Estimates, from a fitted model

Each compound, then its ML-estimated mean atomic volume [Å³]
PrGe₂Co (Immm, No. 71): 18.67
CdGd₃TeS₃I₃: 30.3
CsMgN₃O₆ (R3, No. 146): 14.01
SiCBr₃F₃: 24.6
Ti₀.₂Nb₁.₈Ru: 16.22
AgHf₂LiSe₅: 23.3
Rb2C3O5N4: 14.91
Ga₄LaAgSe₈: 25.1
Nd10Ho9Se27: 25.7
Rb3CoO3: 21.4
SnCu₂S₂O₆F₂: 14.34
CaLi2VP2O9: 11.11
SnTiNd: 24.8
La0.97Eu0.03AlO3: 10.91
SiH₂Cl₃O: 20.4
Gd2Cr5InNi2O14: 10.38
Ho₂HgSe₄: 27.3
BiBaBrO₂: 22.8
Nd₃As₅S: 23.0
BaVTeO₅F: 15.36
LaPSe2S: 25.2
Sr2V4(TeO6)3: 14.31
CeAlBr: 27.1
In₅Cd₄RbSe₁₂: 29.0
Pd₆Zn₁₃Ca₁₀: 20.7
Cu₂Sr₂RbSb₃: 29.7
CsSrHV3O10: 15.83
Cu₂Gd₅B₆: 15.67
AlC₂CoI₅N₃: 29.1
SrGdNbNiO6: 12.36
Ba2YMoO6: 14.76
SnSrF₆: 17.21